At the ML-r2SCAN level, tetragonal yttrium disilicide (I4_1/amd) shows a highest plasma frequency ωp in any direction of 6.1 eV.

At the ML-r2SCAN+rVV10 level, orthorhombic CsCe2Se5 (Cmcm) shows a highest plasma frequency ωp in any direction of 1.0 eV.

According to ML-r2SCAN, TaNi15Cu4 (P4/mmm) has a highest plasma frequency ωp in any direction of 3.9 eV.

At the ML-r2SCAN level, tetragonal Ca2Rh4AlSi (P4/mmm) shows a highest plasma frequency ωp in any direction of 4.2 eV.